# Surrogate-model predictions for known or invented materials (not first-principles results)

[ML-r2SCAN+rVV10] non-crystalline Si₀.₅₉Ca₀.₂₂Pb₀.₁₉O₀.₆₉₈N₀.₅₉₅ (remark: a learned potential made the glass): average number of nearest neighbors per cation = 4.68
[ML-r2SCAN] ZnRuAl₂ in #225: highest magnetic moment on any atom = 0.273 μB
[ML-r2SCAN+rVV10] Sm₅Bi₄Te in #141: elastic stiffness constant C33 = 141 GPa
[ML-r2SCAN] Mg₇H₉PtF₉ in #157: band-gap shift per unit pressure = 24 meV/GPa
[ML-r2SCAN] UYRh2Ge4 in Immm: absorptive part of the interband relative permittivity at 1.5 eV = 21.5
[ML-r2SCAN+rVV10] amorphous In34W27Sn20Ga19 oxide (remark: a learned potential made the glass): bond length (mean) = 2.012 Å
[ML-r2SCAN] IrRh₅Al₆ in #71: elastic stiffness constant C66 = 123.7 GPa
[ML-r2SCAN] Rh₄CuInP in #123: K/G = 2.80